Machine-learning estimates for possibly hypothetical materials

Calculations on the (121) surface plane of ordered Sr1.5Ca0.5Ge (Ibam) (from the bulk band edges) with ML-HSE06 yield an ionization potential (IP) of 2.48 eV.